Surrogate-model predictions

| compound | symmetry | case | theory | binding energy (neutral pair from neutral constituents, positive = bound) [eV] |
|---|---|---|---|---|
| monoclinic hafnium(IV) oxide | P2_1/c, no. 14 | complex of lutetium on the hafnium site and bromine on the oxygen site | ML-estimated hybrid DFT (HSE06) | 5.27 |